Rough figures, taken from calculations and perturbed at random

We ran approximate HSE06 on interstitial H as a nearest neighbour of the C_O substitutional defect in bixbyite In2O3 and found that its pair binding energy (C_O(+2) + H_i(+1) + 2 e⁻ → C_O–H_i(+1)) is 0.67 eV.

When substitutional aluminum on the hafnium sublattice next to lanthanum substituting for hafnium in monoclinic HfO2 is calculated with approximate HSE06 (remark: the host may rearrange around Al_Hf–La_Hf(+1); a lower state of Al_Hf–La_Hf(+1) may be missing; the host may rearrange around Al_Hf(+1)), the binding energy of the complex formed via Al_Hf(+1) + La_Hf(0) → Al_Hf–La_Hf(+1) is 2.28 eV.

When B substituting for Ga beside As in place of one Ga atom in zinc-blende GaAs is calculated with approximate HSE06, the binding energy with pair and constituents neutral is -0.54 eV.

We ran approximate HSE06 on the P_Si-Si_N complex in β-Si3N4 (remark: P_Si–Si_N(0) can rearrange into a lower defect; P_Si–Si_N can rearrange into a lower defect) and found that its E_B (neutral) is 4.73 eV.

When lanthanum at a hafnium site beside aluminum replacing a hafnium atom in Hf0.5Zr0.5O2 in hafnia's polar orthorhombic form, with Hf and Zr in alternate (001) planes is calculated with approximate HSE06 (remark: the host may rearrange around Al_Hf–La_Hf(+1); the host may rearrange around La_Hf(+1)), the binding energy of the complex formed via Al_Hf(0) + La_Hf(+1) → Al_Hf–La_Hf(+1) is 1.38 eV.

We ran approximate HSE06 on a nearest-neighbor pair of a vacant O site and In replacing a Zn atom in zincite (ZnO) and found that its pair binding energy for a Fermi level at the conduction band's bottom is 0.39 eV.

We ran approximate HSE06 on a hydrogen atom at an interstitial site paired with an O_i interstitial in crystalline InGaZnO4, with Ga and Zn ordered in rows and found that its binding energy (positive if they attract) (H_i(+1) + O_i(+1) → H_i–O_i(+2)) is 0.23 eV.

We ran approximate HSE06 on Zr substituting for Si as a nearest neighbour of the Zr-on-Si substitution in low quartz (SiO2) and found that its binding energy with the Fermi level at the conduction band's bottom is 0.32 eV.